ML-r2SCAN+rVV10 with HSE06 band edges gives Ni(110)/InBr(010) (remark: this method failed a lab check) an Ec − EF at the interface of 0.52 eV.

ML-r2SCAN+rVV10 with HSE06 band edges gives Nb4O5(201)/La2O2Te(103), coincidence cell 4 (remark: this method failed a lab check) an Ec − EF at the interface of 1.04 eV.